{"compound": "Cs2S2TeTi", "space_group": "Cmcm", "system": "point defect Pb_S, under the most favorable growth conditions for the defect", "method": "ML-r²SCAN+rVV10 with HSE06 band edges", "remark": "further charges may be stable", "formation energy with the Fermi level at midgap [eV]": 1.9}